Estimated by a model fitted to DFT

estimated r2SCAN predicts that interstitial Br [+3] in cubic BN has a migration energy of 3.49 eV. ML-estimated HSE06 predicts that the complex formed by an interstitial vanadium atom and Fe replacing Hf in monoclinic HfO2 has an E_bind for neutral pair from neutral constituents (> 0 is attractive) of 4.7 eV. ML-predicted HSE06 predicts that an empty Zr lattice site immediately neighbouring Sr on the Si sublattice in ZrSiO4 (I41/amd) has a binding energy of the -2 complex of 3.3 eV. ML-HSE06 predicts that one Ge atom in place of a host C atom paired with O occupying one Si site at nearest-neighbour distance in 4H-SiC has a binding energy for all-neutral constituents of 1.87 eV. surrogate HSE06 gives a complex of Ca in place of one Ga atom and interstitial P in zinc-blende GaP a complex binding energy for total charge +2 of 1.23 eV. ML-predicted HSE06 predicts that the Be_i-C_i pair in monoclinic ZrO2 has a stabilization energy of the pair in Be_i(+2) + C_i(0) → Be_i–C_i(+2) of 0.85 eV. estimated HSE06 gives C on La's site next to interstitial Cr in hexagonal La2O3 (remark: shallow levels aren't counted) a +5/+4 level, VBM-referenced of 1.56 eV. estimated HSE06 gives Zr in place of one Ga atom paired with an extra, interstitial H atom in CuAu-I ordered InGaAs2 (P-4m2) (an ordered alloy) a binding energy (positive if they attract) (between neutral defects) of 0.13 eV. estimated HSE06 predicts that Cu substituting for Ga paired with Mg on the Ga sublattice at nearest-neighbour distance in wurtzite GaN (remark: shallow levels aren't counted) has a E(-1/-2) − E_VBM of 1.12 eV. ML-HSE06 gives the Sn-on-Al substitution next to Li at an interstitial site in α-Al2O3 a binding energy, neutral complex from neutral partners of 3.23 eV. surrogate HSE06 gives the Si-on-C substitution next to substitutional B on the C site in cubic diamond (C) (remark: shallow levels aren't counted) a +1/0 ionization level above the VBM of 0.29 eV. surrogate HSE06 gives the Zn_Be-Cu_i pair in wurtzite BeO a binding energy (positive if they attract) (Fermi level at the conduction band's bottom) of 0.1 eV. estimated HSE06 gives a Sb_Hf substitution beside N on the O site in Hf0.5Zr0.5O2 in hafnia's polar orthorhombic form, with Hf and Zr in alternate (001) planes a binding energy (positive if they attract) (Fermi level at mid-gap) of 0.73 eV. estimated HSE06 predicts that Se substituting for N with K at a site normally held by Al as its nearest neighbour in wurtzite AlN (remark: shallow levels aren't counted) has a thermodynamic charge transition level (+1/-1) from the valence band of 1.79 eV. surrogate HSE06 predicts that B in place of one Al atom next to a V_Al vacancy in rhombohedral LaAlO3 (R-3c) has a binding energy (positive if they attract) (between neutral defects) of 0.53 eV. ML-predicted HSE06 predicts that the Ge_Ti-Nb_Ti pair in rutile (TiO2) (remark: shallow levels aren't counted) has a position of the +1/0 level above the VBM of 3.19 eV. ML-estimated HSE06 predicts that the As_Si-Li_i pair in α-quartz SiO2 (P3221) (remark: shallow levels aren't counted) has a +2/+1 thermodynamic level below the CBM of 4.95 eV. ML-predicted HSE06 gives a nearest-neighbor pair of interstitial F and interstitial Cr in wurtzite ZnO (remark: shallow levels aren't counted) a +1/0 level relative to the VBM of 1.96 eV. ML-estimated HSE06 predicts that Mo on In's site next to P on In's site in bixbyite In2O3 (remark: shallow levels aren't counted) has a transition level for +4/+3 relative to the VBM of 1.74 eV. ML-HSE06 predicts that interstitial tantalum diffusion in SnO2 (P42/mnm) (rutile, charge +4) has a migration barrier of 1.4 eV. ML-predicted r2SCAN gives vacancy-mediated Na_C (V_C partner) in TiC (Fm-3m) (rock-salt) a migration enthalpy of 4.89 eV. ML-HSE06 predicts that a complex of F on the P sublattice and the W_In substitutional defect at nearest-neighbour separation in zinc-blende InP (F-43m) has a binding energy (positive if they attract) (F_P(+2) + W_In(+1) → F_P–W_In(+3)) of 0.23 eV. ML-predicted HSE06 gives a Be interstitial beside substitutional S on the O sublattice in bixbyite Sc2O3 (remark: shallow levels aren't counted) a ε(+2/0) above the valence band maximum of 4.62 eV. ML-predicted HSE06 gives a single Ge atom replacing O and Ag substituting for Ge on neighbouring sites in rutile GeO2 an energy released by the reaction Ag_Ge(-1) + Ge_O(+2) → Ag_Ge–Ge_O(+1) of 5.59 eV.